V7SbO20 in P4/n
functional: ML-r²SCAN+rVV10 shifted to the HSE06 gap
birefringence at 589 nm: 0.3

orthorhombic BaAg₂F₄ in Pnma
functional: ML-r²SCAN shifted to the HSE06 gap
birefringence at 589 nm: 0.015

orthorhombic CoSb₄As₄PdO₁₄ in Pmn2₁
functional: ML-r²SCAN shifted to the HSE06 gap
birefringence at 589 nm: 0.11

triclinic Si₁₂H₂₆As₂ in P1̄
functional: ML-r²SCAN+rVV10 shifted to the HSE06 gap
birefringence at 589 nm: 0.12

triclinic C₆H₁₀N₂O₂ in P1̄
functional: ML-r²SCAN+rVV10 shifted to the HSE06 gap
birefringence at 589 nm: 0.23

monoclinic C₈H₂₀Br₄N₂Pb in P2₁/c
functional: ML-r²SCAN shifted to the HSE06 gap+SOC
birefringence at 589 nm: 0.08

monoclinic Sr₆VSe₅ in C2/m
functional: ML-r²SCAN+rVV10 shifted to the HSE06 gap
birefringence at 589 nm: 0.017

orthorhombic C₉H₁₃NO₃S₂ in Pmn2₁
functional: ML-r²SCAN+rVV10 shifted to the HSE06 gap
birefringence at 589 nm: 0.17

monoclinic BaGa₂Te₄ in Cc
functional: ML-r²SCAN+rVV10 shifted to the HSE06 gap
birefringence at 589 nm: 0.3

rhombohedral CsLi₂Ag₃Te₃ in R3
functional: ML-r²SCAN+rVV10 shifted to the HSE06 gap
birefringence at 589 nm: 0.08

orthorhombic Lu₃NiBO₇ in Pmn2₁
functional: ML-r²SCAN shifted to the HSE06 gap
birefringence at 589 nm: 0.04

trigonal LiAcZn₂H₈ in P3̄
functional: ML-r²SCAN shifted to the HSE06 gap
birefringence at 589 nm: 0.022

monoclinic AlNb(PO₄)₂(SO₄) in Cc
functional: ML-r²SCAN shifted to the HSE06 gap
birefringence at 589 nm: 0.04

monoclinic C₁₂H₁₃NOS in P2₁
functional: ML-r²SCAN+rVV10 shifted to the HSE06 gap
birefringence at 589 nm: 0.22

triclinic Sr₁₀Al₆Si₁₃N₃₀ in P1
functional: ML-r²SCAN shifted to the HSE06 gap
birefringence at 589 nm: 0.04

C22H28Ta2O4 in P-1
functional: ML-r²SCAN+rVV10 shifted to the HSE06 gap
birefringence at 589 nm: 0.21